Wherever a method is named below, the value is a machine-learned estimate of what it would give, not a calculation or measurement. Some random noise has been added.

For a complex of a single Ag interstitial and Cr at an interstitial site at nearest-neighbour separation in SiGe, ordered as zinc blende (the real alloy is random), we find the ML-predicted HSE06 pair binding strength (energy by which the neutral pair lies below its separate neutral constituents) to be 0.6 eV.
This section concerns the Na interstitial at the interface of In on Ge(111) (remark: an idealized interface), whose interface segregation energy in ML-predicted r2SCAN is about -1.6 eV.
Note on a film of Cu(111) on TaSi2(0001) (C40 structure) with 2.5e14 atoms/cm² of O at the interface (remark: this method has passed no lab check, and failed one on pairs that react): relaxed separation work with ML-predicted r2SCAN+rVV10 is 2.75 J/m2.
In ML-predicted r2SCAN, the interfacial work of separation (both surfaces relaxed, impurity retained by the one that binds it more strongly) associated with Mg(0001) in contact with B-ended MgB2(0001) (aluminium diboride structure) across an interface containing a sheet density of 1.1e15 C atoms per cm² (remark: not checked against measurements) is about 1.9 J/m².
The ML-predicted HSE06 number for the binding energy (energy released when two neutral defects form a neutral pair) of As substituting for W with an adsorbed Cu atom as its nearest neighbour in monolayer WS2 is 2.6 eV.
In the ML-predicted r2SCAN description of a layer of In(101) on a substrate of NbSi2(0001) (C40 structure) with 1.3e15 N atoms per square centimetre sandwiched between them (remark: not checked against measurements), the interfacial work of separation (both surfaces relaxed, impurity retained by the one that binds it more strongly) is 0.5 J/m2.
The ML-predicted HSE06 total binding energy (fully separated minus clustered, neutral charge states throughout) for a single In2SeV defect in germanium is 4.6 eV.
Modelling interstitial Pd located at the Si(111)/BaGe boundary (remark: an idealized interface) with ML-predicted r2SCAN, one finds that the segregation energy (negative when the best interface site is more stable than a site inside the semiconductor) is about -2.0 eV.
In ML-predicted r2SCAN, the relaxed work of separation associated with the Bi(0001)/wurtzite-type AlN(10-10) interface after the addition of S at a dose of 4.6e14 cm^-2 (remark: not checked against measurements) is 0.33 J/m2.
Evaluating the neutral binding energy (referenced to the two isolated neutral defects, positive if pairing is favoured) for the Hf interstitial in the first coordination shell of the Sc interstitial in bixbyite Y2O3 with ML-predicted HSE06 gives -0.2 eV.
Note that the ML-predicted HSE06 binding energy (cost of moving the two defects far apart, all species neutral) for the first-neighbour pair formed by Li occupying one Si site and one C atom in place of a host Si atom in SiGe (F-43m) is 0.3 eV.
The entry for the nearest-neighbour pair of the Fe interstitial and substitutional Se on the O site in Sc2O3 records the ML-predicted HSE06 binding energy (energy released when two neutral defects form a neutral pair) as 0.0 eV.
According to ML-predicted r2SCAN, the minimum segregation energy (interface minus semiconductor interior, at the most favourable site) for Al at a site normally held by Ge in the interfacial region of Cr/Ge(001) (remark: an idealized interface) equals about -0.3 eV.
ML-predicted HSE06 | Bi substituting for As and one Li atom in an interstitial position side by side in zinc-blende GaAs | binding energy (cost of moving the two defects far apart, all species neutral) | 0.4 eV
ML-predicted r2SCAN puts the minimum segregation energy (interface minus semiconductor interior, at the most favourable site) for one Be atom in place of a host Si atom at the junction of Ta and SiGe(110) (remark: an idealized interface) at about -1.61 eV.
The pair stabilization energy (energy saved by combining two neutral defects into a neutral complex) for a pair of adjacent defects in SiGe, ordered as zinc blende (the real alloy is random) comprising Ba substituting for Ge and interstitial Mn, according to ML-predicted HSE06, is 2.66 eV.
When an extra Cl atom between lattice sites at the boundary between Si(110) and a film of Sn (remark: an idealized interface) is treated with ML-predicted r2SCAN, the energy of segregation (dopant at the optimal interface site minus dopant in the semiconductor) is -2.8 eV.
